ML-r2SCAN gives InAl3Sb4 [P-43m, cubic] an incompressibility of 53 GPa.